Task: estimate the ML-r²SCAN result for Ti5Ta4Nb2 [P-1].
Answer: universal anisotropy index 0.242

Task: estimate the ML-r²SCAN result for SmAs2P2 [I4/mmm, tetragonal].
Answer: states at Fermi level 0.235 per eV per atom

Task: estimate the ML-r²SCAN result for Y2V4Ir9Pt18 [P63/mmc].
Answer: reflectance (450 nm) 63.6 %

Q: What does ML-HSE06 + spin-orbit coupling give for the InxGa1−xAs (x = 0.75)–AlAs1−xSbx (x = 0.25) heterointerface, coherently strained to (001)-oriented In0.5Al0.5As?
A: The predicted second layer's gap is 1.52 eV.